Ta5B6/GaN (000-1) by ML-DFT (r2SCAN) -> interfacial energy 1.69 J m⁻²